Approximate values: calculated results with some random noise added.

For a (11-23) grain boundary in Ru, second form, with its roomy atom taken out and its tight atom taken out, we find the approximate r2SCAN (Ansatz, on a learned potential's structure, coarse mesh) energy of segregation per defect to be about -1.6 eV.
What does approximate r²SCAN give for the lowest total energy found for defects 3.56 Å apart minus that of the nearest pair in the 0 charge state of B on C's site next to N on C's site in C (Fd-3m)? about 1.70 eV.
Q: What is the approximate HSE06 donor ionization energy (+1/0) for a F–vacancy defect pair (F$_\text{N}$–V$_\text{Ga}$) in hexagonal GaN? A: about 2.30 eV.
Approximate HSE06 puts the shift in the band lineup of Ge with respect to Si for the Ge/Si(111) heterojunction with Sn on an interfacial Ge or Si site (2D concentration of 1.95×10¹⁴ atoms per cm²) at -0.01 eV.
Note on the Ti(Nb) alloy at 600 K: Gibbs energy of GB segregation with approximate r²SCAN is about -0.6 eV.
Property: binding energy E$_b$ (As$_\text{N}^{0}$ + N$_\text{i}^{-1}$ ⇌ (As$_\text{N}$-N$_\text{i}$)$^{-1}$, positive means attraction); system: As on N's site next to interstitial N in wurtzite GaN (P63mc) (remark: As_N–N_i(-1) is lower with its parts further apart); approximate HSE06 value: -0.7 eV.
For the junction between Ga$_{0.875}$In$_{0.125}$N and GaN on a (0001) GaN substrate (remark: this method failed a lab check: barrier for holes), approximate HSE06 + SOC gives the valence band lineup (In$_{0.125}$Ga$_{0.875}$N measured from GaN) as 0.20 eV.
The approximate r2SCAN+rVV10 number for the ideal work of separation of LiTl(110) (Pm$\bar{3}$m) on MoB$_2$(10$\bar{1}$4) (R$\bar{3}$m) is about 2.08 J/m2.
The approximate r2SCAN+rVV10 with HSE06 band edges result for the conduction band lineup (BeTe measured from BaMgF$_4$) of BeTe(110) (F$\bar{4}$3m) deposited on BaMgF$_4$(010) (Cmc2$_1$) is about -1.06 eV.
The predicted ΔE$_m$ for 3D migration for interstitial H (H$_\text{i}$) diffusion in InP (F$\bar{4}$3m, zinc-blende, 1+ charge state), using approximate r²SCAN, is about 0.84 eV.
For the energy of segregation per defect of the Cu Σ11(113) GB (3× supercell) with S substituted at its most open site, approximate r2SCAN (Ansatz, on a learned potential's structure, mesh ang: 32) yields about -0.12 eV.
